ML-r2SCAN predicts that Na4TeMo2SO12 [C2] has a phonon free energy Fph(50 K) of 68.2 meV/atom.